Output of a DFT surrogate for real and hypothetical materials:

According to ML-r²SCAN+rVV10 with HSE06 band edges, the RuAl(110)/SrF$_2$(110) interface has an n-type Schottky barrier of 3.51 eV. According to ML-r²SCAN+rVV10, bilayer CoC$_2$N$_2$S$_2$ (remark: this method failed a lab check) has a work of separation W$_{sep}$ of 0.219 J m-2. According to ML-r2SCAN, a CaNb gate electrode on a-Al$_2$O$_3$ (remark: a learned potential made the glass; this method failed a lab check) has an effective work function (EWF) of 3.28 eV. At the ML-HSE06 level, FeCoSbCl$_8$ (#44) shows an electronic contribution to the dielectric constant of 3.49. According to ML-PBEsol, Ti$_4$Pt$_{13}$Ga$_3$ (#164) has an incompressibility of 233 GPa. According to ML-r2SCAN, Be$_{10}$AsRhSe$_5$O$_6$ (#14) has an electronic contribution to the dielectric constant of 6.08. According to ML-r²SCAN+rVV10, ZrAs$_2$S$_6$ (#1) (at 300 K) has a lattice thermal conductivity κ$_l$ in the absence of isotopic disorder of 2.11 W m⁻¹ K⁻¹. According to ML-r2SCAN, Sc$_8$Fe$_2$Pd (#12) has a ħω_p of 1.54 eV.